Estimates, from a fitted model

# ML-estimated formation energy [eV/atom]; ML-estimated Debye temperature [K]; ML-estimated shear modulus [GPa]
Li$_{9}$Ag$_{2}$Au$_{3}$SO$_{13}$ -1.46 318 29.2
copper tin sulfide Cu$_{8}$SnS$_{6}$ -0.31 269 26.0
Sc$_{2}$Ru$_{7}$ intermetallic -0.19 355 80
Cu$_{3}$Te$_{2}$Au -0.12 184 19.3
Ru$_{2}$TiAl intermetallic -0.77 472 114
Cd0.93Zn0.07O -1.36 341 46.8
magnesium silver arsenide Mg$_{4}$Ag$_{3}$As -0.30 268 27.4
Bi2MoO5 -1.58 276 38.8
titanium iron cobalt silicide Ti$_{15}$Fe$_{6}$Co$_{2}$Si$_{17}$ -0.72 598 106
titanium copper silicide TiCuSi$_{2}$ -0.48 574 92
manganese germanide MnGe$_{2}$ -0.07 390 60
MgCo$_{0.12}$Ni$_{1.88}$ intermetallic -0.20 400 58
Pbcm Tb5As2O9Cl3 -3.02 319 38.1
gold sulfide AuS -0.04 143 14.0
Rb$_{4}$Pd$_{2}$PtPbF$_{18}$ -2.12 203 12.5
potassium chromium fluoride K$_{3}$CrF$_{6}$ -3.09 341 19.0
LaBH$_{6}$ -0.40 409 27.2
Rb3AlSe3 -1.41 152 7.5
rubidium calcium fluoride RbCa$_{2}$F$_{5}$ (P1) -3.90 361 24.4
BaIn intermetallic -0.51 160 14.6
titanium germanide Ti$_{4}$Ge -0.40 419 62
manganese carbide Mn$_{2}$C -0.11 530 102
silver vanadium phosphide AgVP$_{2}$ -0.39 359 57
Co$_{3}$Nb intermetallic -0.15 460 99